A fitted model's guesses for materials that may not exist (not simulated directly):

- amorphous Ta0.7B0.3O2.2 on a ML WS2 substrate: ML-r²SCAN with hybrid band edges (remark: a learned potential made the glass; this method failed a lab check) electron tunneling barrier 0.73 eV
- amorphous Sc0.7Al0.3O1.5 on a ML MoSe2 substrate: ML-r²SCAN with hybrid band edges (remark: a learned potential made the glass; this method failed a lab check) electron tunneling barrier 2.33 eV
- amorphous Hf0.8Al0.2O1.9 on GaN: ML-r²SCAN with hybrid band edges (remark: a learned potential made the glass; this method failed a lab check) electron tunneling barrier 2.03 eV
- amorphous BaZrO3 on a ML MoS2 substrate: ML-r²SCAN with hybrid band edges (remark: a learned potential made the glass; this method failed a lab check) electron tunneling barrier 3.44 eV
- amorphous Ti0.9Ho0.1O1.95 on a GaN substrate: ML-r²SCAN with hybrid band edges (remark: a learned potential made the glass; this method failed a lab check; 4f levels left out) electron tunneling barrier 0.65 eV
- amorphous La0.8Si0.2O1.6 on a ML MoTe2 substrate: ML-r²SCAN with hybrid band edges (remark: a learned potential made the glass; this method failed a lab check) electron tunneling barrier 3.18 eV
- amorphous Ba0.7La0.3O1.15 on a SiGe substrate: ML-r²SCAN with hybrid band edges (remark: a learned potential made the glass; this method failed a lab check) electron tunneling barrier 1.31 eV
- amorphous Tm2Ge2O7 on 4H-SiC: ML-r²SCAN with hybrid band edges (remark: a learned potential made the glass; this method failed a lab check; 4f levels left out) electron tunneling barrier 0.19 eV
- amorphous Ta0.7La0.3O1.89P0.21 on a 4H-SiC substrate: ML-r²SCAN with hybrid band edges (remark: a learned potential made the glass; this method failed a lab check) electron tunneling barrier 0.54 eV
- amorphous Si0.9Y0.1O1.95 on InSb: ML-r²SCAN with hybrid band edges (remark: a learned potential made the glass; this method failed a lab check) electron tunneling barrier 4.71 eV
- amorphous Sc1O1.09N0.27 on monolayer MoS2: ML-r²SCAN with hybrid band edges (remark: a learned potential made the glass; this method failed a lab check) electron tunneling barrier 2.48 eV
- amorphous TaYO4 on a ML WSe2 substrate: ML-r²SCAN with hybrid band edges (remark: a learned potential made the glass; this method failed a lab check) electron tunneling barrier 1.41 eV
- amorphous Al2Hf2O7 on a Si3Ge substrate: ML-r²SCAN with hybrid band edges (remark: a learned potential made the glass; this method failed a lab check) electron tunneling barrier 1.93 eV
- amorphous Si0.6Pr0.4O1.1N0.47 on GaN: ML-r²SCAN with hybrid band edges (remark: a learned potential made the glass; this method failed a lab check; 4f levels left out) electron tunneling barrier 2.24 eV
- amorphous Ti0.9Ta0.1O2.05 on monolayer WSe2: ML-r²SCAN with hybrid band edges (remark: a learned potential made the glass; this method failed a lab check) electron tunneling barrier -0.33 eV
- amorphous Fe0.5Sc0.5O1.09N0.27 on a 4H-SiC substrate: ML-r²SCAN with hybrid band edges (remark: a learned potential made the glass; this method failed a lab check) electron tunneling barrier 0.03 eV